These calculated values have been blurred a little, so none is exact

* ZnS [F-43m, No. 216], vacancy-assisted diffusion of substitutional Al on Zn sites, zinc-blende, charge state -1: approximate r2SCAN meta-GGA migration barrier in all three dimensions 1.41 eV
* YOF [R-3m, No. 166], vacancy-assisted diffusion of substitutional Ti on Y sites, rhombohedral, charge state -2: approximate r2SCAN meta-GGA (remark: In r2SCAN the search met a form with two or more host atoms on other elements' sites, 2.3 eV under the path's top; The lowest form's or the saddle's largest moves, in the smaller cell and then in HSE06, add up to over 0.8 Å, so HSE06's value is less sure) migration energy in the (0 0 1) plane 3.87 eV
* ZrSiO4 [I41/amd, No. 141], interstitial Mn diffusion, zircon-type, charge state +3, unpaired electrons: 4: approximate r2SCAN meta-GGA migration barrier along [0 0 1] 1.38 eV
* In2O3 [Ia-3, No. 206], interstitial Sb diffusion, bixbyite, charge state +5: approximate HSE06 hybrid DFT (remark: In r2SCAN a form with the displaced host atom further from the guest, or the host further rearranged, lies up to 1.4 eV below the lowest compact form) migration barrier in all three dimensions 1.55 eV